Estimates for ideal, clean interfaces

According to ML-estimated r²SCAN+rVV10, Hf(10-11) deposited on SrS(100) (remark: this method failed a lab check: work of separation) has a separation work of 1.12 J m-2.
At the ML-estimated r²SCAN+rVV10 level, Cu(111) deposited on NbPd3(101) shows a separation work of 3.57 J m-2.
At the ML-estimated r²SCAN+rVV10 level, Ag(110) deposited on Li3Sb(110) (remark: this method failed a lab check: work of separation) shows a separation work of 1.25 J m-2.
At the ML-estimated r²SCAN+rVV10 level, Ta2Si(112) deposited on Ta(110) shows a separation work of 4.69 J m-2.
At the ML-estimated r²SCAN+rVV10 level, FeRh(110) deposited on BaCu2S2(001) (remark: this method failed a lab check: work of separation) shows a separation work of 2.54 J m-2.
At the ML-estimated r²SCAN+rVV10 level, Pm-3m SrTl(110) on Pm-3m ScF3(110) (remark: this method failed a lab check: work of separation) shows a separation work of 1.22 J m-2.
At the ML-estimated r²SCAN+rVV10 level, LaPb3(110) deposited on cubic BN(110) (remark: this method failed a lab check: work of separation) shows a separation work of 1.02 J m-2.
At the ML-estimated r²SCAN+rVV10 level, Li3Sb(110) deposited on Mg2Si(110) shows a separation work of 1.67 J m-2.